Values estimated by a neural network.

orthorhombic N₂O₃Si₃ (Cmc2₁) | ML-r2SCAN | ΔHf: -2.24 eV per atom
amorphous Fe80P12Ta8 | ML-r2SCAN (remark: a learned potential made the glass) | dens.: 8.45 g/cm³
a-Al-Si-O-N (cation ratio Al:Si = 62:38, N/(N+O) = 0.35) | an ML model of a learned potential | dens.: 2.86 g/cm³
TiAl/Ge(111) interface | ML-r2SCAN | energy per unit interface area: 0.33 J/m²
Hf(0001) coating on V₂O₅(001) | ML-r2SCAN+rVV10 (remark: this method failed a lab check) | work of separation: 4.56 J/m²
tetragonal GeO₅Sr₃ (I4cm) | ML-HSE06 | high-frequency dielectric constant: 3.24
monolayer Sb2Te3 on Ti2CCl2 | ML-r2SCAN+rVV10 with HSE06 band edges (remark: this method failed a lab check) | n-type barrier height: 0.23 eV
orthorhombic La₆N₁₅Ta₃TiZr₂ (Cmc2₁) | ML-HSE06 | predicted band-gap energy: 1.23 eV
bilayer TiAcS | ML-r2SCAN+rVV10 (remark: this method failed a lab check) | work of separation: 0.376 J/m²
Fm-3m Ag(111) on P-4m2 AlGaAs2(100) [zincblende (110)] | ML-r2SCAN+rVV10 with HSE06 band edges (remark: this method failed a lab check) | n-type barrier height: 1.01 eV
CdLaAsSe (Cmcm) | ML-r2SCAN+rVV10 (remark: without LO-TO splitting) | top zone-centre optical mode: 216 1/cm
tetragonal InNaTe₂ (I4̄2d), Te antisite on the In site, optimal growth conditions for forming the defect | ML-r2SCAN+rVV10 with HSE06 band edges (remark: further charges may be stable) | defect formation energy at mid-gap: 1.39 eV